Estimates for ideal, clean interfaces

- Im3̄m V(100)/P3̄m1 PtS₂(0001) junction: estimated r²SCAN+rVV10 (remark: this method failed a lab check: work of separation) interface separation energy 4.3 J/m^2
- P6₃/mmc PtSb(101̄0)/P6/mmm SrPd₅(101̄0) junction: estimated r²SCAN+rVV10 interface separation energy 2.5 J/m^2
- Pnma YCrO₃(110)/P4/mbm RbAlF₄(100) junction: estimated r²SCAN+rVV10 interface separation energy 1 J/m^2
- P4/mmm CuAu(101)/P4/nmm TmOI(001) junction: estimated r²SCAN+rVV10 (remark: this method failed a lab check: work of separation) interface separation energy 0.4 J/m^2